# Machine-learning estimates for real and hypothetical materials

Compound & Symmetry & Functional & Result \\
\hline
Mn$_4$Ta$_5$Ti & P4/mmm & ML-r2SCAN meta-GGA & light transmittance τ$_v$ of a 10 nm layer 13.1 % \\
Sr$_2$SiSe$_2$S$_2$ & Ama2 & ML-r2SCAN+rVV10 and r2SCAN & highest polar longitudinal optical phonon frequency 522 cm⁻¹ \\